AlN(0001) covered by V$_3$Pd
functional: ML-r2SCAN with HSE06 band edges
remark: this method failed a lab check
electron barrier: 2.59 eV

ZnS(110) covered by PdSn$_4$
functional: ML-r2SCAN with HSE06 band edges
remark: this method failed a lab check
electron barrier: 1.48 eV